Estimated by a model fitted to DFT

θ-Al2O3 in C2/m, No. 12, vacancy-mediated Li diffusion on the Al sublattice, -5 charge state by estimated r2SCAN => migration barrier 2.14 eV
zinc-blende ZnSe in F-43m, No. 216, vacancy-mediated Sn diffusion on the Zn sublattice, -2 charge state by surrogate r2SCAN => migration barrier 1.62 eV
SiC in F-43m, N migration by the vacancy mechanism, 3C, on Si's site, paired with a vacancy of Si, charge 0 by ML-predicted r2SCAN => migration barrier 5.79 eV
tetragonal ZrO2 in P42/nmc, No. 137, Bi diffusing interstitially, -1 charge state by estimated HSE06 => migration barrier 1.18 eV
diamond-cubic Ge in Fd-3m, No. 227, Ru diffusing interstitially, neutral by estimated r2SCAN => migration barrier 0.74 eV
wurtzite ZnO in P63mc, No. 186, Al diffusing interstitially, +1 charge state by ML-HSE06 => migration barrier 1.1 eV
monoclinic HfO2 in P21/c, No. 14, Ti diffusing interstitially, neutral by ML-estimated r2SCAN => migration barrier 2.46 eV
diamond-cubic Si in Fd-3m, No. 227, vacancy-mediated Ga diffusion on the Si sublattice, -2 charge state by ML-estimated r2SCAN => migration barrier 1.15 eV
rutile GeO2 in P42/mnm, No. 136, As diffusing interstitially, +1 charge state by surrogate r2SCAN => migration barrier 0.93 eV
wurtzite AlN in P63mc, No. 186, Hf diffusing interstitially, +1 charge state by estimated r2SCAN => migration barrier 1.64 eV
TiO2 in P42/mnm, Ni migration by the interstitial mechanism, rutile, charge +3 by ML-predicted HSE06 => migration barrier 1.09 eV
zinc-blende ZnTe in F-43m, No. 216, Ge diffusing interstitially, +2 charge state by estimated r2SCAN => migration barrier 0.89 eV
AlAs in F-43m, Ga migration by the vacancy mechanism, zinc-blende, on As's site, paired with a vacancy of As, charge +1 by ML-estimated r2SCAN => migration barrier 2.36 eV
zinc-blende BN in F-43m, No. 216, K diffusing interstitially, +1 charge state by ML-estimated r2SCAN => migration barrier 1.85 eV